Mg2AgBr6 (P-1)
functional: ML-r²SCAN shifted to the HSE06 gap
onset of direct absorption at 1 per μm: 1.35 eV

C14H13N3O8 (P-1, No. 2)
functional: ML-r²SCAN+rVV10 shifted to the HSE06 gap
onset of direct absorption at 1 per μm: 3.57 eV

Ba4BiP3O12F2 (Pbcm, No. 57)
functional: ML-r²SCAN shifted to the HSE06 gap
onset of direct absorption at 1 per μm: 5.93 eV

K2Rb2PbCl6 (C2/m, No. 12)
functional: ML-r²SCAN shifted to the HSE06 gap+SOC
onset of direct absorption at 1 per μm: 4.49 eV

C16H18P4O2 (P-1)
functional: ML-r²SCAN+rVV10 shifted to the HSE06 gap
onset of direct absorption at 1 per μm: 4.12 eV

BaCaV2F14 (Pmn2_1, No. 31)
functional: ML-r²SCAN+U shifted to the HSE06 gap
onset of direct absorption at 1 per μm: 4.86 eV

AcLaCO5 (C2/c)
functional: ML-r²SCAN shifted to the HSE06 gap
onset of direct absorption at 1 per μm: 6.25 eV

Ba2In2O5 (C2/c)
functional: ML-r²SCAN shifted to the HSE06 gap+SOC
onset of direct absorption at 1 per μm: 2.61 eV

Ba3CdS4 (P-43m, No. 215)
functional: ML-r²SCAN shifted to the HSE06 gap+SOC
onset of direct absorption at 1 per μm: 3.16 eV

LiCoS2 (R3m, No. 160)
functional: ML-r²SCAN shifted to the HSE06 gap
onset of direct absorption at 1 per μm: 2.52 eV

SbUSe4 (P2/m, No. 10)
functional: ML-r²SCAN+rVV10 shifted to the HSE06 gap
onset of direct absorption at 1 per μm: 1.49 eV

C2H9As4O4P (Cc, No. 9)
functional: ML-r²SCAN+rVV10 shifted to the HSE06 gap
onset of direct absorption at 1 per μm: 4.60 eV

Al9Ga7O24 (P1)
functional: ML-r²SCAN+U shifted to the HSE06 gap
onset of direct absorption at 1 per μm: 5.77 eV

Sn(SiO3)2 (P4/nmm, No. 129)
functional: ML-r²SCAN shifted to the HSE06 gap
onset of direct absorption at 1 per μm: 5.44 eV

CoW(PO4)2 (P2_1/m, No. 11)
functional: ML-r²SCAN+U shifted to the HSE06 gap
onset of direct absorption at 1 per μm: 2.32 eV

KLiMnS2 (I-4m2, No. 119)
functional: ML-r²SCAN shifted to the HSE06 gap
onset of direct absorption at 1 per μm: 3.86 eV

Y3BiO6 (Ia-3, No. 206)
functional: ML-r²SCAN shifted to the HSE06 gap
onset of direct absorption at 1 per μm: 3.83 eV

Dy3Al8H3O18 (Ia-3d, No. 230)
functional: ML-r²SCAN shifted to the HSE06 gap
onset of direct absorption at 1 per μm: 7.13 eV

RbBi2Br7 (P-1, No. 2)
functional: ML-r²SCAN+rVV10 shifted to the HSE06 gap
onset of direct absorption at 1 per μm: 3.74 eV

KBiGeS3 (P2_1/m, No. 11)
functional: ML-r²SCAN shifted to the HSE06 gap+SOC
onset of direct absorption at 1 per μm: 1.54 eV

Be3ZnSe4 (P-43m, No. 215)
functional: ML-r²SCAN+rVV10 shifted to the HSE06 gap
onset of direct absorption at 1 per μm: 4.15 eV

Sr2La8GeSi5O26 (P1, No. 1)
functional: ML-r²SCAN shifted to the HSE06 gap
onset of direct absorption at 1 per μm: 6.42 eV

MgV2F12 (P-1, No. 2)
functional: ML-r²SCAN+U+rVV10 shifted to the HSE06 gap
onset of direct absorption at 1 per μm: 4.85 eV

HgFe2F8 (C2/m, No. 12)
functional: ML-r²SCAN+U shifted to the HSE06 gap
onset of direct absorption at 1 per μm: 4.75 eV